Values estimated by a neural network for real and hypothetical materials (not first-principles results)

a-La0.52B0.32Zr0.16O1.58 by ML-r²SCAN (remark: a learned potential made the glass) -> static dielectric constant ε0 19.0
amorphous In96Co4 oxide by ML-r²SCAN (remark: a learned potential made the glass) -> static dielectric constant ε0 16.1